Machine-learning estimates, not calculations

When a complex of an As_C substitution and interstitial Cl in diamond is calculated with ML-predicted HSE06, the binding energy (positive if they attract) (As_C(+1) + Cl_i(+1) → As_C–Cl_i(+2)) is -1.17 eV. When F substituting for N next to a Be atom at an interstitial site in wurtzite GaN is calculated with ML-HSE06 (remark: shallow levels aren't counted), the +4/+2 level relative to the VBM is 1.43 eV. We ran surrogate HSE06 on In substituting Si and migrating via a Si vacancy with charge -2 in SiC [F-43m] (3C) and found that its migration enthalpy is 4.07 eV. When a Re_Zr substitution paired with a Cr atom at an interstitial site in monoclinic ZrO2 is calculated with ML-HSE06, the pair binding energy for a Fermi level at the host's own trapped hole's level is -1.39 eV. We ran ML-predicted r2SCAN on Ta migration by the interstitial mechanism in Al2O3 [C2/m] (θ-phase, charge +3) and found that its kinetic barrier to long-range diffusion is 1.7 eV. We ran surrogate HSE06 on substitutional Sn on the La site paired with a single O vacancy at nearest-neighbour distance in hexagonal La2O3 [P-3m1] and found that its neutral complex dissociation energy is 1.87 eV. We ran ML-predicted HSE06 on the Cu vacancy adjacent to Y on the Cu sublattice in cuprite Cu2O and found that its association energy for Y_Cu(+2) + v_Cu(-1) → Y_Cu–v_Cu(+1) is 1.83 eV. We ran ML-predicted HSE06 on Be on Ga's site next to Ta on Ga's site in β-Ga2O3 and found that its pair binding energy at total charge +1 is 1.08 eV. We ran ML-HSE06 on interstitial fluorine beside copper at a zinc site in wurtzite ZnO and found that its energy gain upon Cu_Zn(0) + F_i(+1) → Cu_Zn–F_i(+1) is 0.39 eV. We ran ML-HSE06 on the first-neighbour pair formed by the Y_Hf substitutional defect and the Fe-on-Zr substitution in HfZrO4 [Pc] (an ordered alloy) (remark: shallow levels aren't counted) and found that its -1/-2 level relative to the VBM is 1.39 eV. When the first-neighbour pair formed by Fe substituting for Sn and interstitial F in rutile SnO2 is calculated with ML-estimated HSE06, the binding energy (positive if they attract) (Fermi level at the conduction band's bottom) is 0.24 eV. When Ti on Hf's site next to interstitial Mn in monoclinic HfO2 is calculated with surrogate HSE06, the complex binding energy with E_F at mid-gap is 0.63 eV.